Surrogate-model predictions for known or invented materials (not first-principles results):

When the BeTe (110)/LuSi interface is calculated with ML-r2SCAN, the specific interfacial energy is -0.15 J m-2.
We ran ML-r2SCAN on TaPd2 on GaP(110) and found that its specific interfacial energy is 0.73 J m-2.
When HfSi on AlN(0001) is calculated with ML-r2SCAN, the specific interfacial energy is 2.26 J m-2.
We ran ML-r2SCAN on NbNi3 on AlP(001) and found that its specific interfacial energy is 0.84 J m-2.
We ran ML-r2SCAN on Hf2Pd on Ga2AsSb(001) and found that its specific interfacial energy is 0.21 J m-2.
When the β-Ga2O3 (001)/RuZn3 interface is calculated with ML-r2SCAN, the specific interfacial energy is 1.25 J m-2.
We ran ML-r2SCAN on CuSe2 on In2AsP(001) and found that its specific interfacial energy is 0.06 J m-2.
We ran ML-r2SCAN on ZrIr3 on F-terminated diamond(110) and found that its specific interfacial energy is -2.70 J m-2.